# Values estimated by a neural network for known or invented materials (not simulated directly)

compound  symmetry  functional  spectral reflectance R(λ) at 550 nm [%]
Ba2Sr2Pd2Rh  Ibam  ML-r²SCAN  44.8
DyNi2P2  I4/mmm  ML-r²SCAN  45.3
SrRh2Ga5  Immm  ML-r²SCAN  59.2
CoRu6Cu2  P-6m2  ML-r²SCAN  71.6
La3P2S  P-3m1  ML-r2SCAN+rVV10  28.5
ScCuZrAl  Cmme  ML-r²SCAN  51.9
Ca5Ru9N7  P-6  ML-r²SCAN  52.4
Sc4Cu3Ge  P4/mmm  ML-r²SCAN  42.4
ScZrMn  Fmmm  ML-r²SCAN  54.3
Al11Co2Ni8Ge2  P4/mmm  ML-r²SCAN  47.7
YSiSn  Pnma  ML-r²SCAN  55.2
AsS  Fm-3m  ML-r2SCAN+rVV10  83.6
CaAgSb  P-62m  ML-r²SCAN  47.4
NbV2W2  R-3m  ML-r²SCAN  57.9
La2FeIn  P4/mmm  ML-r²SCAN  56.1
Sr8Ag  I4/mmm  ML-r²SCAN  68.3
ZrMnMo14  Cmmm  ML-r²SCAN  60.5
Fe4GaPb  Amm2  ML-r²SCAN  56.1
Mg6Zr4Ga3Cu7Si3  P2_1/c  ML-r²SCAN  52.2
Tl2In9B9S5  P2/m  ML-r2SCAN+rVV10  44.0
Sr2Al4In8Ga3Ag  Cmmm  ML-r²SCAN  74.3
AuAlSbS4  I4cm  ML-r²SCAN  26.8
Y22In21Ru7Rh7O14  P-62m  ML-r²SCAN  43.6
LaBa6Pt6  Immm  ML-r²SCAN  36.5
YNbAs  P4/nmm  ML-r²SCAN  45.7
ZnAlSi  P-3m1  ML-r²SCAN  75.0
BaMg2Ag  Cmcm  ML-r²SCAN  61.5
NbCo3  P6_3/mmc  ML-r²SCAN  62.7
Y4Ga2CN  P-3m1  ML-r²SCAN  46.6
Ga3AuTi8  C2/m  ML-r²SCAN  54.7
La2ZrZn2Cu3Pt  Imm2  ML-r²SCAN  56.0
Eu4TaSi12BPt3  P3  ML-r²SCAN  48.2